Properties predicted by machine learning for known or invented materials:

In0.875Ga0.125As/AlAs0.625Sb0.375 heterostructure, strained to GaAs (001)
functional: ML-HSE06 + SOC
remark: this method failed a lab check
valence band step from AlAs0.625Sb0.375 to In0.875Ga0.125As: 0.16 eV